Output of a DFT surrogate for possibly hypothetical materials (not simulated directly).

With ML-r2SCAN+rVV10, we obtain for Ba2Bi4Pd2Ru [R-3] a heat of formation of -0.53 eV atom⁻¹.

With ML-r2SCAN, we obtain for Ca2Pd3Sb [R-3m] a plasma frequency ω_p of 4.64 eV.

Calculations on the GaP₀.₅₆₂₅As₀.₄₃₇₅–Ga₀.₀₆₂₅Al₀.₉₃₇₅As heterointerface grown on Si(001) with ML-HSE06 + SOC (remark: this method failed a lab check) yield a valence band offset of the first layer with respect to the second layer of 0.22 eV.

With ML-r2SCAN with hybrid band edges, we obtain for a-Ga₀.₆Al₀.₄O₁.₅ on a GaSb substrate (remark: a learned potential made the glass; this method failed a lab check) a conduction band offset of the insulator with respect to the semiconductor of 0.70 eV.

Calculations on Ga₃ZrO₆ [Pnnm] (temperature: 300) with ML-r2SCAN yield an isotropic average of the lattice thermal conductivity tensor at 300 K without isotopic disorder (phonon Boltzmann equation, r2SCAN meta-GGA) of 2.96 W/m-K.

With ML-r2SCAN, we obtain for amorphous In-Si-Al-O (cation ratio In:Si:Al = 78:14:8) (remark: a learned potential made the glass) an ε_s of 13.9.

Calculations on BiGaO3/K0.5Na0.5Nb0.5Sb0.5O3 on SrTiO3(001) with an ML model of a dielectric-dependent hybrid + SOC (remark: this method failed a lab check) yield a valence band offset of the first layer with respect to the second layer of 1.32 eV.

With ML-r2SCAN, we obtain for AlTm₂ [Fd3̄m] a shear modulus μ of 38.5 GPa.

With ML-r2SCAN+rVV10, we obtain for the (100) CsTm₃S₅ surface [P1] (remark: 4f levels left out) an ionization potential of 4.32 eV.

Calculations on Fe-B-Co glass (23 at.% B and 17 at.% Co, balance Fe) with ML-r2SCAN (remark: a learned potential made the glass) yield a ΔE_form of 0.01 eV atom⁻¹.

Calculations on the (210) MgTi(PO₄)₂ surface [Pmc2₁] (from the bulk band edges) with ML-HSE06 yield an ionization potential of 9.31 eV.

With ML-r2SCAN, we obtain for ZrNbWN₅ [Pbca] a heat of formation of -1.05 eV atom⁻¹.